Rough figures, taken from calculations and perturbed at random

monoclinic HfO2, N_O-H_i pair | approximate HSE06 | binding energy of the +2 complex 0.5 eV